{"compound": "Cr₂Cu₃Ge₄Tb₆Zn", "space_group": "P2₁3, cubic", "method": "ML-r²SCAN", "absorption of a small sphere in water (700 to 1350 nm) [μm²/μm³]": 4.65}